Surrogate-model predictions

Si2N2O, interstitial Cu atom carrying total charge -1, orthorhombic by surrogate r2SCAN → diffusion barrier 0.44 eV
monoclinic HfO2, interstitial P carrying total charge +1 by estimated r2SCAN → migration barrier 2.26 eV
TiO2 [I41/amd], diffusing Cu interstitials with charge +3, anatase by ML-predicted r2SCAN → long-range migration barrier 1.12 eV
Sc2O3, diffusing Pd interstitials carrying total charge 0, bixbyite by estimated HSE06 → kinetic barrier to long-range diffusion 0.81 eV
TiC [Fm-3m], Ta_Ti with a neighbouring V_Ti, rock-salt by ML-r2SCAN → migration barrier 5.49 eV
SiC, Bi substituting C and migrating via a C vacancy with charge -2, 3C by ML-estimated r2SCAN → migration energy 4.61 eV
monoclinic ZrO2, Al atom at an interstitial site [+1] by ML-estimated r2SCAN → migration barrier 2.45 eV
rock-salt MgO, Cd in interstitial configuration [0] by ML-r2SCAN → long-range migration barrier 0.8 eV
Si, diffusing Ni interstitials [+2], diamond-cubic by ML-estimated r2SCAN → migration barrier 0.65 eV
CaF2, S atom at an interstitial site in charge state 0, fluorite-type by ML-predicted r2SCAN → energy barrier for diffusion (excluding formation) 0.62 eV
ZnTe, Si_Zn bound to a nearest-neighbour Zn vacancy, q = 0, zinc-blende by estimated r2SCAN → migration barrier 1.88 eV
ZnSe [F-43m], Ge in interstitial configuration with charge +2, zinc-blende by surrogate r2SCAN → long-range migration barrier 0.75 eV
GaN [P63mc], Mo interstitial, q = 0, wurtzite by ML-estimated r2SCAN → kinetic barrier to long-range diffusion 1.69 eV
Ge [Fd-3m], interstitial tungsten diffusion, diamond-cubic, charge +3 by ML-estimated r2SCAN → long-range migration barrier 1.4 eV
HfSiO4 [I41/amd], Ge in interstitial configuration, q = +2, zircon-type by surrogate r2SCAN → activation energy for migration 0.82 eV
LiTaO3, Sb atom at an interstitial site with charge +3, rhombohedral by estimated r2SCAN → rate-limiting migration barrier 2.02 eV
Al2O3 [R-3c], vacancy-mediated Ta diffusion, corundum, on Al's site, paired with a vacancy of Al, charge -1 by ML-estimated r2SCAN → migration barrier 2.75 eV
ZnO, Co_i in charge state +1, wurtzite by surrogate r2SCAN → hopping barrier for long-range diffusion 0.63 eV
Y2O3, mobile interstitial Pt, q = +4, bixbyite by ML-estimated r2SCAN → migration barrier 2.23 eV
TaC [Fm-3m], Fe_Ta–V_Ta pair, rock-salt by ML-r2SCAN → kinetic barrier to long-range diffusion 4.52 eV
GaAs [F-43m], +2 state of mobile interstitial Bi, zinc-blende by ML-estimated r2SCAN → migration energy 1.33 eV
ZnS, Al_int [+3], zinc-blende by ML-predicted HSE06 → migration barrier 1.61 eV
zinc-blende GaP, I_i(-1) by ML-predicted r2SCAN → long-range migration barrier 1.01 eV
fcc Ag, Sr_Ag + V_Ag complex by ML-r2SCAN → diffusion barrier 1.09 eV
LaAlO3, mobile interstitial Ta in charge state +2, rhombohedral by surrogate HSE06 → activation energy for migration 1.78 eV
BeO [P63mc], Cr on interstitial sites [+1], wurtzite by ML-predicted HSE06 → activation energy for migration 1.38 eV
WSe2, Sb(i) in charge state +3, bulk 2H by ML-HSE06 → migration barrier 1.57 eV
SiO2, Pd_i^+2, α-quartz by ML-predicted r2SCAN → diffusion barrier 0.51 eV
Si3N4 [P63/m], +2 state of Pd on interstitial sites, β-phase by estimated r2SCAN → hopping barrier for long-range diffusion 0.48 eV
Ga2O3, Sr on Ga moving with a neighbouring V_Ga carrying total charge -4, β-phase by ML-estimated r2SCAN → long-range migration barrier 2.34 eV
ZrSiO4 [I41/amd], As_O–V_O complex in the +1 charge state, zircon-type by surrogate r2SCAN → migration energy 2.69 eV
Y3Al5O12 [Ia-3d], +5 state of interstitial Sb atoms, garnet by surrogate r2SCAN → activation energy for migration 2.01 eV